ML-r2SCAN+rVV10 predicts that P6/mmm SrPd5(10-10) on P-421m BaSe3(100) (remark: this method failed a lab check) has a work of separation of 2.15 J/m².